Estimates, from a fitted model

# ML-estimated band gap [eV]; ML-estimated high-frequency relative permittivity; ML-estimated Debye characteristic temperature [kelvin]; ML-estimated total thermal conductivity [W/(cm K)]
Ia-3d Ca<sub>3</sub>Fe<sub>2</sub>H<sub>12</sub>O<sub>12</sub> 2.89 3.21 506 0.028
TaCCl 1.34 7.4 254 0.14
Ca9LaIn9N16 1.90 6.4 405 0.044
GaAs<sub>0.53</sub>Sb<sub>0.47</sub> 0.80 12.9 302 0.13
Cs<sub>19</sub>Hg<sub>7</sub>H<sub>19</sub>C<sub>4</sub>Se<sub>19</sub>O<sub>4</sub> 2.25 3.98 117 0.0047
FeSc<sub>0.85</sub>Bi<sub>0.15</sub>O<sub>3</sub> 2.01 5.5 551 0.049
AgHgAsSeO<sub>6</sub> 2.97 3.78 227 0.011
Lu<sub>0.4</sub>Tm<sub>1.6</sub>O<sub>3</sub> 5.49 3.51 386 0.067
Ti<sub>0.9</sub>P<sub>0.1</sub>O<sub>2</sub> 3.26 5.2 625 0.036
P2<sub>1</sub>/c BiPS<sub>3</sub> 1.70 8.4 197 0.010
Ag<sub>2</sub>ZnGe<sub>0.5</sub>Si<sub>0.5</sub>S<sub>4</sub> 2.76 5.7 261 0.0048
LuNaO<sub>4</sub>Si 6.58 2.88 461 0.030
P4/nmm CaKBi 0.51 7.5 187 0.018
GaTlBr<sub>3</sub> 3.22 4.10 120 0.0046
FeI2Ta2O7 1.66 5.1 269 0.023
Sn0.98Si0.02S2 2.20 6.7 227 0.037
Ba<sub>3</sub>Mn<sub>3</sub>Fe<sub>2</sub>S<sub>11</sub> 0.83 7.1 263 0.012
KSn<sub>2</sub>BiO<sub>6</sub> 3.10 4.37 449 0.028
Y<sub>2</sub>W<sub>3</sub>O<sub>12</sub> 4.35 3.21 281 0.028
Pna2<sub>1</sub> AgGeAsO<sub>5</sub> 3.17 3.32 343 0.022
SnSe0.83S1.17 1.71 7.9 204 0.041
R-3c Ca<sub>0.68</sub>Cd<sub>0.32</sub>CO<sub>3</sub> 5.54 2.83 436 0.024
Cs<sub>3</sub>Ba<sub>2</sub>NbBi<sub>4</sub>Se<sub>12</sub> 1.12 8.2 146 0.0033
Ta<sub>4</sub>Fe<sub>2</sub>Ni<sub>3</sub>O<sub>16</sub> 2.37 4.97 465 0.032
Mn4I2O9 3.20 3.95 331 0.017
Pr<sub>3</sub>W(BrO<sub>2</sub>)<sub>3</sub> 3.27 4.53 289 0.013
MoS<sub>0.1</sub>Se<sub>1.9</sub> 1.52 13.5 259 0.23
Na<sub>3</sub>BTe<sub>3</sub> 2.36 4.83 150 0.010
GaAs0.85Bi0.15 0.60 13.5 298 0.062
Fm-3m AgH 2.00 7.7 231 0.041
Sn0.9Hf0.1O 1.77 6.5 279 0.021
Bi<sub>0.26</sub>Sb<sub>1.74</sub>Te<sub>3</sub> 0.21 46.8 166 0.012